Crystal  Space group  Case  Functional  Remark  Result
ScPSe3S  P-1  N on Se's site  ML-r²SCAN+rVV10 with HSE06 band edges  further charges may be stable  (0/1-) acceptor level above the valence band 0.61 eV
(1-10)-oriented Fe1 Ga2 Sn1 surface  P-1, triclinic  -  an ML model of the study of adsorption in HSE06+D4 (starting from r²SCAN+rVV10's structures)  -  ΔE_O* (HSE06+D4) -0.15 eV
CsHgF3(100) on top of TlCl(100)  -  -  ML-r²SCAN+rVV10  this method failed a lab check  separation work 0.67 J/m^2
Sn3SeS3  Cmcm  -  ML-r²SCAN+rVV10  -  bulk elastic modulus 38.5 GPa